Estimates, from a fitted model

compound | ML-estimated index of refraction
Li0.5Na4.5TaO5 is 1.71
Sn0.9Si0.1Se2 is 3.32
K0.13Na0.87CeF4 is 1.45
As3NbO7 is 2.07
KLiSeO4 is 1.51
NiAs2F12 is 1.39
BaSiS2O is 1.93
CsYO2 is 1.92
ZnP2(H4O3)6 is 1.48
Fe3CoPO8 is 2.11
Ca0.3645Pb0.0405Zn0.336Ba0.259F2 is 1.50
Be0.85Hg0.15Se is 2.51
ClAg(CN)2 (P-31c, No. 163) is 1.77
N2S is 1.84
Ca0.5Cd0.5GeS3 is 2.33
Cs2H2PtC4SeN4 is 1.80